Estimates, from a fitted model

# ML-estimated thermal conductivity [W m⁻¹ K⁻¹]; ML-estimated hardness H [GPa]; ML-estimated coefficient of thermal expansion [10⁻⁶/K]; ML-estimated melting temperature [K]
Ga0.138Fe0.782O (space group Fm-3m): 3.73 6.4 11 1687
Ba5P3O12F: 1.71 4.04 15 1941
FeBa2S4: 1.15 2.09 14 1406
Al3Ho2K9P8: 1.29 2.41 23 1262
HfS0.14Se1.86 (space group P-3m1): 4.03 2.04 13 1658
Eu0.9Ca0.1Fe2As2: 2.83 3.61 17 1406
Ga0.6B0.4N: 20.1 19.5 4.3 1757
Sb0.35Cr0.65F3: 1.40 3.52 20 861
Ga2S4Co: 4.81 3.99 11 1382
KSe: 1.10 0.69 32 876
Sn3Ba4S10: 0.88 2.10 13 1257
CaSb2F7.2Cl4.8: 1.14 1.13 25 488
HgAl (space group F-43m): 47.2 1.28 26 570
Ca4HoFe3O10: 3.74 6.5 10 1804
CaCr1.94Rh0.06O4: 5.2 13.4 9 2284
Eu3Zn2Li2Sb4: 1.53 2.69 17 1249
Na3MgSi2BrO6: 1.67 3.70 15 1387
SnEuSb: 6.9 2.10 17 1255
Yb3Li3SbAs5O16: 2.36 4.47 12 1236
Al0.801In0.089B2: 122 13.8 10 1643
SbGeO3: 3.92 5.1 13 1050
SrRb2CsBr5: 0.65 0.287 37 955
Tl4SnCl6: 0.329 0.372 27 570
Ca0.28Sr0.72F2: 3.66 1.68 20 1593